Values estimated by a neural network for possibly hypothetical materials

Nd6O7S2 (P-3m1), (01-13) surface by ML-r²SCAN (remark: 4f levels left out) => valence band maximum below the vacuum level 4.8 eV